Estimates, from a fitted model

For each compound: ML-estimated bandgap [electronvolts]; ML-estimated melting point [K]; ML-estimated volume per atom [Å³/atom]; ML-estimated thermal conductivity [W m⁻¹ K⁻¹]; ML-estimated polycrystalline bulk modulus [GPa]
Sb2O0.24S2.76 1.70, 781, 23.9, 1.02, 27
AgGa0.76In0.24Se2 1.64, 1104, 25.0, 0.63, 50
PbSe3I 1.54, 745, 29.8, 0.51, 25
YN0.99O0.01 1.86, 3075, 14.43, 13.3, 180
CaBr0.5Cl1.5 7.13, 1030, 29.1, 2.05, 23
RbSiSe3 [Pna21] 2.39, 848, 30.2, 0.79, 15
In0.53Ga0.37Al0.1N0.9C0.1 1.86, 1643, 13.42, 9.9, 160
Sn0.7Ge0.3Se 0.92, 905, 25.7, 0.88, 36
Na2SrNb2O7 3.44, 1640, 13.13, 1.85, 100
Cu0.08Ag0.24Bi2Se3 0.65, 938, 28.2, 0.60, 42
La0.4Er1.6SnS5 1.49, 1580, 21.2, 0.92, 80
CuGa0.58W0.42O2 [R-3m] 1.95, 1537, 11.64, 3.24, 160
Ga4IrO8 [C2/m] 2.05, 1667, 10.63, 7.1, 200
Tl2Mo2O7 [Fd-3m] 3.38, 900, 17.14, 1.21, 34
Zn0.85Cd0.15Sb2 0.59, 791, 29.7, 2.09, 45
Ba3Zr2O7 4.56, 2398, 16.07, 2.33, 130
MoSe0.2Te1.8 0.91, 1422, 24.5, 10.3, 43
KCu3S1.88O0.12 1.48, 1089, 18.17, 0.75, 46
Sc1.49In0.51Si2O7 6.07, 1969, 11.68, 5.1, 170
Sc2Te1.6W0.4S2O13 4.04, 1119, 13.94, 1.99, 38
PdSeO 1.08, 1029, 16.62, 8.4, 56
Nd3Al(SO)3 [P-1] 2.84, 1893, 17.75, 2.18, 110
BaLuAg0.8Tl0.2S3 2.37, 1567, 24.2, 1.00, 57
SrTa2P2O11 [Cm] 4.03, 1701, 13.88, 2.33, 71